To the reader: each result here is what a machine-learned model estimates the named functional would give, not a calculation or measurement. Some random noise has been added.

When In(101) bonded to MoN(0001) (δ-MoN structure) with Cl at 10.6 atoms per nm² in between (remark: this method has passed no lab check, and failed one on pairs that react) is treated with ML-r2SCAN+rVV10, the interfacial work of separation is 1.2 J/m2.
Based on ML-HSE06, the defect-pair binding energy (all species neutral, positive for attraction) for an interstitial Sc atom and substitutional Ni on the W site in adjacent positions in the WSe2 (P63/mmc) lattice is estimated at about 2.7 eV.
Note that the ML-HSE06 pair stabilization energy (energy saved by combining two neutral defects into a neutral complex) for the 1NN complex of Te on the S sublattice with an interstitial Ti atom in zinc-blende ZnS is 0.34 eV.
[ML-HSE06] The binding energy (separated minus paired, all defects neutral) for a complex of the Pt_i defect and the P-on-O substitution at nearest-neighbour separation in LaAlO3 is about 4.5 eV.
Within the ML-HSE06 approximation, the pair dissociation energy (energy needed to split the neutral pair into isolated neutral defects) for a complex of the Hf-on-Si substitution and the Cr-on-Si substitution at nearest-neighbour separation in SiGe, ordered as zinc blende (the real alloy is random) takes the value about 0.1 eV.
In the case of an interstitial Cu atom at the V3Pd/Si(110) interface (remark: an idealized interface), the dopant segregation energy (positive if the dopant prefers the semiconductor interior to every interface site) from ML-r2SCAN is -1.7 eV.
The short answer is that the ML-r2SCAN segregation energy (best interface site versus semiconductor bulk, negative values favour pile-up) for Sb occupying one Si site at the interface between Yb and Si(111) (remark: an idealized interface) is -0.57 eV.
